Machine-learning estimates, not calculations

cubic GaP(111)B with a cubic Fe(111) overlayer was studied in surrogate r2SCAN+rVV10 (remark: this method failed a lab check: work of separation), where its W_sep equals 3.59 J/m2.

Within surrogate r2SCAN+rVV10, cubic LaB6(111) with a fcc Pt(111) overlayer is found to have a W_sep of 3.44 J/m2.

Within surrogate r2SCAN+rVV10, Pna21 BeSiN2(010) on R-3c GaBO3(10-11) is found to have a W_sep of 2.19 J/m2.

Within surrogate r2SCAN+rVV10, tetragonal Mo5Si3(110) with a cubic FeNi3(111) overlayer is found to have a W_sep of 4.22 J/m2.